Read every value below as a machine-learned estimate of what the stated method would give, not as a calculation or measurement. Some random noise has been added.

For the segregation energy (best interface site versus semiconductor bulk, negative values favour pile-up) of a single N atom replacing Si sitting between the Lu film and the Si(001) surface (remark: an idealized interface), surrogate r2SCAN yields -3.2 eV.
The entry for the Ca/Si(001) interface with Ag at an interstitial site (remark: an idealized interface) records the surrogate r2SCAN energy of segregation (dopant at the optimal interface site minus dopant in the semiconductor) as -3.47 eV.
For the segregation energy for the LaZn4/Si(001) heterointerface hosting a single Se atom replacing Si (remark: an idealized interface), the surrogate r2SCAN value is -3.55 eV.
According to surrogate r2SCAN, the segregation energy per atom (most stable interface position minus a position inside the semiconductor) for Ga substituting for Si at the interface between amorphous Y0.9Hf0.1O1.55 and SiGe3(001) (remark: an idealized interface; a learned potential made the glass) equals about 0.13 eV.
The value we adopt for the surrogate r2SCAN bulk-to-interface segregation energy of As substituting for Si at the interface that Si(001) forms with YH2 (remark: an idealized interface) is -1.2 eV.
Modelling an interface between YH2 and Si(001) containing an extra vanadium atom between lattice sites (remark: an idealized interface) with surrogate r2SCAN, one finds that the bulk-to-interface transfer energy (dopant energy at the best interface site minus that in the semiconductor) is -0.4 eV.
When a single Al atom replacing Si at the Si(110) face beneath a layer of TaNi2Ga (remark: an idealized interface) is treated with surrogate r2SCAN, the segregation energy (dopant energy at the best interface site minus that inside the semiconductor) is -1.3 eV.
The surrogate r2SCAN segregation energy (minimum dopant energy over interface sites minus its energy within the semiconductor) for Nb at an interstitial site at the interface between Gd3Si5 and SiGe(110) (remark: an idealized interface) is -2.34 eV.
System: the B-on-Si substitution at an interface site in the In/Si(110) stack (remark: an idealized interface); functional: surrogate r2SCAN; interface segregation energy: about -0.6 eV.
For B occupying one Ge site placed at the VSi2 (CrSi2 type)-on-Ge(110) interface (remark: an idealized interface), the segregation energy expected from surrogate r2SCAN is about -0.4 eV.
